ML-DFT-r2SCAN gives a (001)-oriented Na<sub>4</sub>Ag<sub>2</sub>AsP surface (space group Amm2) an ionisation energy of 2.90 eV. ML-DFT-r2SCAN gives a (0001)-oriented HfGe<sub>2</sub>N<sub>4</sub> surface (space group P-3m1) an ionisation energy of 6.77 eV. ML-r2SCAN with HSE06 band edges predicts that the Al<sub>Si</sub> defect in ZrSiO<sub>4</sub> (space group I4<sub>1</sub>/a) (in the growth that favours it most) (remark: further charges may be stable) has an energy of defect formation with the Fermi level at the gap centre of -0.30 eV. ML-r2SCAN+rVV10 with HSE06 band edges gives CaAg(001) deposited on SrMg<sub>2</sub>Bi<sub>2</sub>(0001) (remark: this method failed a lab check) a Schottky barrier to the conduction band of 0.34 eV. ML-r2SCAN+rVV10 with HSE06 band edges predicts that ZnWO<sub>4</sub>(010) (wolframite structure) with an Au(111) overlayer has a Schottky barrier to the conduction band of 1.33 eV. ML-r2SCAN+rVV10 with HSE06 band edges gives Y<sub>2</sub>O<sub>3</sub>(110)/InSb(111)A, lattice match 2 a VBM of Y<sub>2</sub>O<sub>3</sub> relative to InSb of -3.27 eV. ML-DFT-HSE06 predicts that BaHgCr<sub>2</sub>O<sub>8</sub> (space group P2<sub>1</sub>/c) has a predicted energy band gap of 3.60 eV. ML-DFT-r2SCAN gives Ta<sub>5</sub>Mn<sub>2</sub>AsS<sub>14</sub> (space group C2/m) a shear elastic modulus of 20.5 GPa. ML-r2SCAN+rVV10 predicts that CuZn(110)/ZrNCl monolayer has an unrelaxed work of separation W<sub>sep</sub> of 0.28 J m⁻². ML-r2SCAN with HSE06 band edges gives Zr2Si on GaN(000-1) (remark: this method failed a lab check) a Schottky barrier to the conduction band of 0.79 eV. an ML model of the study of adsorption in HSE06+D4 (starting from r2SCAN's structures) predicts that a (100)-oriented Co<sub>5</sub>IrTe<sub>12</sub> surface (space group C2/m) has an energy of adsorption of chlorine from D4-corrected HSE06 of -0.18 eV. ML-DFT-r2SCAN predicts that Ag<sub>2</sub>TiO<sub>3</sub> (space group C2/m) has a predicted energy band gap of 1.37 eV. ML-DFT-r2SCAN gives a (102)-oriented LaZnB<sub>5</sub>O<sub>10</sub> surface (space group P2<sub>1</sub>/c) an ionisation energy of 6.57 eV. ML-r2SCAN+rVV10 predicts that BiLaTe2 (space group Fd-3m) has a bulk modulus B<sub>0</sub> of 44.8 GPa. ML-DFT-r2SCAN predicts that amorphous SiO2/HfO2 with an oxide layer of 75% Ti and 25% Ga (remark: a learned potential made the glass; this method failed a lab check; the HfO2 is largely crystalline) has a V<sub>th</sub> shift of -0.010 V. ML-r2SCAN+rVV10 with HSE06 band edges gives NiAl(110) on LaInO3(010) (orthorhombic perovskite structure) a Schottky barrier to the conduction band of 1.55 eV. ML-r2SCAN+rVV10 gives amorphous 25Al<sub>2</sub>O<sub>3</sub>-43.7ZrO<sub>2</sub>-31.2SrO (mol%) (remark: a learned potential made the glass) a gravimetric density of 4.29 g cm⁻³. an ML model of the study of adsorption in HSE06+D4 (starting from r2SCAN's structures) predicts that the (0001) surface of MnCuP (space group R-3m) has an energy of adsorption of CO from the D4-corrected HSE06 hybrid functional of -0.80 eV. ML-DFT-r2SCAN predicts that Y5Ga6CuPd6 (space group P3m1) has a bulk modulus B<sub>0</sub> of 103 GPa. ML-DFT-r2SCAN predicts that crystalline ScVN2 on amorphous Al2O3 (remark: a learned potential made the glass) has an unrelaxed work of separation of 1.40 J m⁻². ML-DFT-r2SCAN predicts that a-HfO<sub>2</sub> covered by Be<sub>3</sub>Mo (remark: a learned potential made the glass; this method failed a lab check) has an effective metal work function of 3.66 eV. ML-DFT-r2SCAN gives amorphous Al44Ti29Si27 oxide (remark: a learned potential made the glass) a zero-frequency dielectric constant of 9.7. ML-DFT-r2SCAN gives the (331) surface of HfRhNi4 (space group F-43m) a work function φ of 4.38 eV. ML-r2SCAN+rVV10 gives VO(AsO4) (space group P-1) an electron band mass of 3.8 m_e. ML-DFT-r2SCAN predicts that a (0001)-oriented Mg<sub>2</sub>PtAl surface (space group P6<sub>3</sub>/mmc) has a surface energy per unit area of 0.90 J m⁻². ML-r2SCAN+rVV10 gives amorphous 62.1SnO<sub>2</sub>-32.6SiO<sub>2</sub>-5.3In<sub>2</sub>O<sub>3</sub> (mol%) (remark: a learned potential made the glass) an elastic modulus of 97 GPa. ML-r2SCAN with HSE06's shift gives amorphous 54ZrO<sub>2</sub>-40.2SiO<sub>2</sub>-5.8La<sub>2</sub>O<sub>3</sub> (mol%) (remark: a learned potential made the glass; this method failed a lab check) a predicted Tauc bandgap E<sub>g</sub> of 5.50 eV. ML-DFT-r2SCAN gives amorphous 23.1B<sub>2</sub>O<sub>3</sub>-42SnO<sub>2</sub>-16.8Ga<sub>2</sub>O<sub>3</sub>-18.2SiO<sub>2</sub> (mol%) (remark: a learned potential made the glass) a zero-frequency dielectric constant of 8.6. ML-r2SCAN+rVV10 with HSE06 band edges predicts that LaRh<sub>2</sub>(110) deposited on RuIn<sub>3</sub>(100) (remark: this method failed a lab check) has a Schottky barrier to the conduction band of 0.28 eV. ML-r2SCAN with HSE06 band edges predicts that Sn on Ge's site in OsBeGe (space group P3112) (remark: further charges may be stable) has a charge-state transition level (-/0) referenced to the VBM of 0.79 eV. ML-r2SCAN+rVV10 with HSE06 band edges gives Br on Se's site in GeSe2 (space group Fdd2) (in the growth that favours it most) (remark: further charges may be stable) an energy of defect formation with the Fermi level at the gap centre of 1.07 eV. ML-r2SCAN+D3 predicts that a-Ga<sub>24</sub>Sb<sub>5</sub>Se<sub>45</sub>S<sub>26</sub> (remark: a learned potential made the glass) has an energy of formation per atom of -0.35 eV per atom.